Estimates, from a fitted model

# ML-estimated band gap [electronvolts]; ML-estimated maximum zone-centre phonon frequency [cm⁻¹]; ML-estimated mean atomic volume [Å³]; ML-estimated Debye θ [kelvin]; ML-estimated formation enthalpy [eV/at.]
ZnC₃O₄H₅S = 4.6 3196 10.37 314 -0.75
Ge0.9Sn0.1Bi4Te7 = 0.20 147 32.3 154 -0.20
ZnLiGe₆N₉ = 3.3 921 12.00 570 -0.34
GeAgCdS4Au = 2.0 400 22.6 204 -0.39
LaSBr (lanthanum sulfobromide) = 3.7 282 28.2 224 -2.46
Sc₂Se₃ (scandium sesquiselenide) = 1.5 284 23.9 297 -1.91
Cs₂AgSbCl₀.₀₆Br₅.₉₄ (Fm3̄m, cubic) = 2.2 190 35.5 140 -1.23
CdPr₂S₄ = 2.3 322 25.0 245 -1.89
BaYGaNi3O7 = 2.7 733 12.45 413 -2.22
AgAl₀.₉₆Sc₀.₀₄Te₂ = 2.2 320 29.7 184 -0.45
AgLa₃GeSe₇ = 2.0 268 25.6 226 -1.58
KLi2RhO3 = 1.8 714 12.75 365 -1.64
ZrCs₂F₄Br₂ = 5.0 519 25.7 166 -3.10
Cd0.5Zn0.28S0.5Se0.72 = 2.0 340 23.6 216 -0.58
Sr₀.₉₈Eu₀.₀₂Al₄O₇ = 6.1 953 13.01 560 -3.47
Zr₃Sr₄Se₁₀ (Fmmm, orthorhombic) = 1.1 264 27.0 241 -1.87
LaLiCs₂I₆ = 4.2 179 44.5 112 -1.74
Sc₀.₇₆Bi₁.₂₄O₃ = 3.2 699 14.56 318 -2.23
AgHg2GeSe4 = 0.68 267 26.2 161 -0.24
BaNaF₃ (Pm3̄m, cubic) = 10.1 335 15.60 356 -3.70
AgGa0.63Al0.37Se2 = 2.1 359 24.2 203 -0.59
Ca₀.₆Sr₀.₄O₂ = 4.6 846 13.24 446 -2.22
Ti₆Rb₇ScO₁₇ = 3.9 862 16.40 358 -2.92
Tl₂RbCl₇ = 3.3 324 30.3 124 -1.13